Calculated results with some random noise added

1. β-Si3N4, complex of C occupying one N site and P occupying one Si site at nearest-neighbour separation: approximate HSE06 0/-2 level below the conduction band minimum 0.36 eV
2. cubic BN, Si at a B site: approximate HSE06 E_C − ε(+1/-1) 0.57 eV